Surrogate-model predictions

ML-estimated hybrid DFT (HSE06) predicts that the Ca_Zn-P_Te complex in ZnTe has an association energy (neutral defects, positive means attraction) of 0.25 eV.

ML-predicted hybrid DFT (HSE06) predicts that I on O's site next to P on Al's site in α-Al2O3 (R-3c) has an association energy (neutral defects, positive means attraction) of 3.23 eV.

ML-estimated hybrid DFT (HSE06) gives I on C's site next to Ti on C's site in 4H-SiC (P63mc) an association energy ((I_C–Ti_C)× from I_C× + Ti_C×, positive means attraction) of 0.6 eV.

ML-hybrid DFT (HSE06) gives the Se_Si-F_i complex in Si an association energy ((Se_Si–F_i)× from Se_Si• + F_i′, positive means attraction) of 1.09 eV.

ML-estimated hybrid DFT (HSE06) gives Mg on Sc's site next to Na on Sc's site in cubic Sc2O3 (Ia-3) an association energy ((Mg_Sc–Na_Sc)′′′ from Mg_Sc′ + Na_Sc′′, positive means attraction) of -0.42 eV.

surrogate hybrid DFT (HSE06) predicts that the B_Ga-B_Ga complex in GaN has an association energy ((B_Ga–B_Ga)• from B_Ga× + B_Ga•, positive means attraction) of 0.51 eV.

surrogate hybrid DFT (HSE06) gives the Re_Si-V_O complex in low quartz (SiO2) an association energy ((Re_Si–V_O)•••• from Re_Si•• + V_O••, positive means attraction) of -1.83 eV.

ML-hybrid DFT (HSE06) gives the N_O-Y_Zr complex in HfZrO4 (Pc) (ordered mixed crystal) an association energy ((N_O–Y_Zr)•• from N_O••• + Y_Zr′, positive means attraction) of 0.59 eV.

ML-hybrid DFT (HSE06) gives Cu on Ga's site next to Ti on Ga's site in zinc-blende GaAs (F-43m) an association energy (neutral defects, positive means attraction) of 0.88 eV.

ML-hybrid DFT (HSE06) predicts that a vacancy of N next to interstitial Ni in wurtzite AlN (P63mc) has an association energy ((V_N–Ni_i)′′ from V_N′′ + Ni_i×, positive means attraction) of 2.19 eV.

estimated hybrid DFT (HSE06) predicts that B on N's site next to Sc on B's site in h-BN (P63/mmc) has an association energy (neutral defects, positive means attraction) of 0.59 eV.

ML-estimated hybrid DFT (HSE06) gives Be on Hf's site next to O on Hf's site in monoclinic HfO2 (P21/c) an association energy ((Be_Hf–O_Hf)′′′′′ from Be_Hf′′ + O_Hf′′′, positive means attraction) of -0.35 eV.